| compound | symmetry | system | method | remark | formation energy (E_F = E_g/2) [eV] |
|---|---|---|---|---|---|
| monoclinic lanthanum niobium oxide LaNbO₄ | C2/c | substitutional zirconium on the lanthanum site (ZrLa), under the most favorable growth conditions for the defect | ML-r2SCAN with HSE06 band edges | further charges may be stable | -0.31 |